Machine-learning estimates, not calculations

Ga2O3 [C2/m], W_Ga bound to a nearest-neighbour Ga vacancy [-3], β-phase
functional: surrogate r2SCAN
energy barrier for diffusion (excluding formation): 2.58 eV